Wherever a method is named below, the value is a machine-learned estimate of what it would give, not a calculation or measurement. Some random noise has been added.

Note on Sn(100) on ZnO(10-10) with fluorine at a coverage of 1/2 ML trapped beneath the film (remark: not checked against measurements): relaxed work of separation (impurity left on the energetically preferred surface) with surrogate r²SCAN is 0.9 J m-2.
When scandium at an interstitial site at the interface between Nb5Si3 and Ge(111) (remark: an idealized interface) is treated with surrogate r²SCAN, the segregation energy (best interface site versus semiconductor bulk, negative values favour pile-up) is about -2.20 eV.
Next is Sn(100) deposited over 1.2e15 atoms/cm² of fluorine on β-silicon nitride-structured Si3N4(0001) (remark: this method failed its lab check), where surrogate r2SCAN+rVV10 puts the film-substrate work of separation (including relaxation, with the impurity remaining on the surface where it is more stable) at about 1.2 J m-2.
When W on Si's site next to interstitial Cl in diamond cubic Si (Fd-3m) is treated with surrogate HSE, the binding energy (> 0 is attractive) for neutral pair from neutral constituents is 0.67 eV.
Entry for the aluminum–scandium complex (Al_Mo–Sc_i) in molybdenite (MoS2) (P63/mmc, hexagonal): surrogate HSE binding energy Eb (neutral pair from neutral constituents, energy cost of separating the pair) = 1.72 eV.
Next is Os(0001) on Ta2C(01-12) with an amount of hydrogen equivalent to 1/3 ML where the two meet (remark: this method has passed no lab check, and failed one on pairs that react), where surrogate r2SCAN+rVV10 puts the relaxed work of separation (impurity left on the energetically preferred surface) at about 3.4 J m-2.
Turning to the Ba_Ge-Cu_i associate in diamond-cubic Ge, the surrogate HSE binding energy of the complex for neutral pair from neutral constituents (> 0 is attractive) amounts to 2.06 eV.
